Approximate values: calculated results with some random noise added.

The ΔG_seg (bulk → GB) obtained with approximate r2SCAN meta-GGA for Ca in Ru at 600 K is -0.85 eV.
For reference, the approximate r2SCAN meta-GGA activation energy of diffusion for vacancy-assisted diffusion of substitutional Mg on Co sites in hcp cobalt metal (P63/mmc) is 2.59 eV.
For a system consisting of a SiC2N4(111)/HfS2(0001) junction, the approximate r2SCAN+rVV10 with HSE06 band edges VBM of SiC2N4 relative to HfS2 is about -0.95 eV.
What does approximate r2SCAN meta-GGA give for the impurity energy on the Ge sublattice in the first atomic plane of Si0.75Ge0.25, referenced to the principal interfacial site of a substitutional Be impurity (Ge or Si site) at the Si0.75Ge0.25-on-Si(110) interface (1.19×10¹⁴ cm⁻²) (remark: the alloy is an ordered stand-in)? 0.1 eV.
Checked the approximate r2SCAN (VASP, relaxed, spin orbit: False) change in electron Schottky barrier height for Sb_i in the a-Ti0.50Si0.50 layer of a contact to Si (site 1, coordination 1 Ti + 8 Si, sample 1) and got -0.04 eV.
Property: metastable (3−/2−) CTL above the VBM; system: a defect pair of Hf-site Sr and Hf-site La in monoclinic hafnium(IV) oxide; approximate HSE06 hybrid DFT value: about 1.25 eV.
For the migration barrier height along [0 0 1] of interstitial Ti diffusion in polar orthorhombic hafnium(IV) oxide (Pca21, q = +4), approximate HSE06 hybrid DFT yields 2.4 eV.
The approximate HSE06 hybrid DFT number for the pairing energy (positive = bound) for neutral defects of a defect pair of interstitial H and Ge-site B in zinc-blende GeSi (F-43m, ordered alloy) is 1.35 eV.
Evaluating the average segregation energy per defect for a (21-30) grain boundary in Ru with O in hole 1 and O in hole 2 with approximate r2SCAN (Ansatz, on a learned potential's structure, coarse mesh) gives -1.82 eV.
The approximate HSE06 hybrid DFT prediction for the pairing energy (positive = bound) for neutral defects of a vacancy of As next to interstitial H in zinc-blende AlAs (F-43m) is 2.86 eV.
